Formula, Symmetry, System, Theory, Workfunction [eV]
Au2Cd, Fd-3m, (211) surface, ML-r2SCAN+rVV10, 4.67